Surrogate-model predictions

{"formula": "W(100) [Pm-3n] on top of tetragonal Co2B(211)", "xc": "ML-r2SCAN+rVV10", "interface separation energy [J m⁻²]": 5.22}